These calculated values have been blurred a little, so none is exact

zincblende gallium(III) arsenide, vacancy–tellurium defect pair (V_Ga–Te_As)
functional: approximate HSE
remark: v_Ga can rearrange into a lower defect
Eb (Te_As⁺ + V_Ga⁻ → (Te_As–V_Ga)⁰, energy cost of separating the pair): 1.31 eV

alpha-aluminum oxide (space group R-3c), zinc–hafnium defect pair (Zn_Al–Hf_Al)
functional: approximate HSE
remark: Hf_Al–Zn_Al(-2) is lower with its parts further apart
Eb (Hf_Al⁻ + Zn_Al⁻ → (Hf_Al–Zn_Al)²⁻, energy cost of separating the pair): -0.16 eV

zinc-blende CdTe (space group F-43m), Br on Te's site next to a vacancy of Cd
functional: approximate HSE
Eb (neutral defects, energy cost of separating the pair): 1.47 eV

c-silicon, nitrogen–nitrogen defect pair (Nᵢ–N_Si)
functional: approximate HSE
Eb (Fermi level at the valence band maximum, energy cost of separating the pair): 1.18 eV